A fitted model's guesses for known or invented materials (not calculations)

ML-r²SCAN with HSE06's shift run on Hf0.38Sc0.35Lu0.27O1.69 glass (remark: a learned potential made the glass; this method failed a lab check) finished: predicted band gap energy by the Tauc method = 5.4 eV
ML-r²SCAN with HSE06's shift run on Si0.79Ba0.21O1.79 glass (remark: a learned potential made the glass; this method failed a lab check) finished: predicted band gap energy by the Tauc method = 6.4 eV
ML-r²SCAN with HSE06's shift run on As42Ge43Se15 glass (remark: a learned potential made the glass; this method failed a lab check) finished: predicted band gap energy by the Tauc method = 0.5 eV
ML-r²SCAN with HSE06's shift run on Si0.41Hf0.32Zr0.27O2 glass (remark: a learned potential made the glass; this method failed a lab check) finished: predicted band gap energy by the Tauc method = 5.6 eV
ML-r²SCAN with HSE06's shift run on Hf0.49Al0.21Si0.21Ta0.09O1.94 glass (remark: a learned potential made the glass; this method failed a lab check) finished: predicted band gap energy by the Tauc method = 5.3 eV
ML-r²SCAN with HSE06's shift run on Al0.71Hf0.18La0.11OxNy glass (N/(N+O) = 0.36) (remark: a learned potential made the glass; this method failed a lab check) finished: predicted band gap energy by the Tauc method = 4.3 eV
ML-r²SCAN with HSE06's shift run on Al0.66K0.17Si0.17O1.415 glass (remark: a learned potential made the glass; this method failed a lab check) finished: predicted band gap energy by the Tauc method = 5.6 eV
ML-r²SCAN with HSE06's shift run on Hf0.49La0.32Al0.19O1.745 glass (remark: a learned potential made the glass; this method failed a lab check) finished: predicted band gap energy by the Tauc method = 5.6 eV
ML-r²SCAN with HSE06's shift run on Ga41Si29Te30 glass (remark: a learned potential made the glass; this method failed a lab check) finished: predicted band gap energy by the Tauc method = 0.9 eV
ML-r²SCAN with HSE06's shift run on Ge21P12S67 glass (remark: a learned potential made the glass; this method failed a lab check) finished: predicted band gap energy by the Tauc method = 2.5 eV
ML-r²SCAN with HSE06's shift run on Si0.68Hf0.19La0.13O1.935 glass (remark: a learned potential made the glass; this method failed a lab check) finished: predicted band gap energy by the Tauc method = 6.4 eV
ML-r²SCAN with HSE06's shift run on amorphous Mg52Si48 oxide (remark: a learned potential made the glass; this method failed a lab check) finished: predicted band gap energy by the Tauc method = 5.8 eV